Ru3PbO8 in Immm, No. 71
functional: ML-hybrid DFT (HSE06)
predicted bandgap energy: 0.16 eV

ZrNiP in R-3m
functional: ML-DFT (r2SCAN)
enthalpy of formation: -1.18 eV per atom